Predictions of a model fitted to DFT for known or invented materials:

tetragonal TaRu(101) covered by cubic HfIr3(100)
functional: ML-r2SCAN+rVV10
remark: this method failed a lab check
work per unit area to separate the interface into two free surfaces: 5.78 J/m²

hexagonal Pt2Si3(0001) covered by rhombohedral PtCoO2(01-12), fit 2
functional: ML-r2SCAN+rVV10
remark: this method failed a lab check
work per unit area to separate the interface into two free surfaces: 2.39 J/m²

orthorhombic NiSi(001) covered by cubic Mg2Ge(111)
functional: ML-r2SCAN+rVV10
remark: this method failed a lab check
work per unit area to separate the interface into two free surfaces: 1.67 J/m²

tetragonal SnO(001) covered by tetragonal Pt2Si(101)
functional: ML-r2SCAN+rVV10
remark: this method failed a lab check
work per unit area to separate the interface into two free surfaces: 1.21 J/m²